Neural-network predictions for known or invented materials

We ran ML-DFT-r2SCAN on crystalline NbTaC2 on amorphous Al2O3 with 4.5 O/nm² between them (remark: a learned potential made the glass; this method failed a lab check) and found that its effective workfunction Φ_eff is 4.09 eV.
We ran ML-DFT-r2SCAN on Lu(IO4)3 (001) (C222) (from the bulk band edges) and found that its ionisation energy is 8.89 eV.
We ran ML-DFT-r2SCAN on dilute-limit Ba incorporation in ruthenium metal (P6_3/mmc) and found that its solution energy relative to the elemental solute is 6.11 eV.
When cobalt disilicide (111) grown on tetracalcium trialuminate (100) is calculated with ML-r2SCAN+rVV10 (remark: this method failed a lab check), the work of separation is 0.80 J/m2.
When bilayer MoO2I2 is calculated with ML-r2SCAN+rVV10 (remark: this method failed a lab check), the work of separation is 0.256 J/m2.
We ran ML-r2SCAN with HSE06's shift on glassy Na-Zr-P-O (cation ratio Na:Zr:P = 73:16:11) (remark: a learned potential made the glass; this method failed a lab check) and found that its predicted E_Tauc is 4.53 eV.
When Gd6V2Ni7O20 (P-1) is calculated with ML-DFT-r2SCAN, the effective hole mass is 11.3 m0.
When Na16Ba6As (P-1) is calculated with ML-DFT-r2SCAN, the shear modulus G is 4.17 GPa.
We ran ML-r2SCAN+rVV10 on In2RbSb (I-42d) (remark: without LO-TO splitting) and found that its top zone-centre optical mode is 171 cm^-1.
When Sc2Cu2Ge (C2/c) is calculated with ML-DFT-r2SCAN, the shear modulus G is 44.2 GPa.
We ran ML-DFT-r2SCAN on Zn5Co2Cu2Ag4 (Fm-3m) and found that its E_form is 0.05 eV/atom.
We ran ML-DFT-HSE06 on interstitial Sc in Hf2NpScCu2S8 (Imma) (remark: further charges may be stable) and found that its (0/+) CTL above the VBM is 1.11 eV.